amorphous Ta₂O₅–Bi₂O₃–TeO₂ (37.5 mol% Ta₂O₅, 29.2 mol% Bi₂O₃, 33.3 mol% TeO₂) by ML-r²SCAN+rVV10 (remark: a learned potential made the glass) => formation energy E_f -2.19 eV/atom
amorphous Co₇₃W₁₀B₁₇ (at.%) by ML-r²SCAN (remark: a learned potential made the glass) => formation energy E_f 0.10 eV/atom
amorphous Mo72Hf23N5 at 2.743 g/cm³ by ML-r²SCAN+rVV10 (remark: a learned potential made the glass) => formation energy E_f 0.22 eV/atom
amorphous Si42Ge34Se24 by ML-r²SCAN+rVV10 (remark: a learned potential made the glass) => formation energy E_f 0.01 eV/atom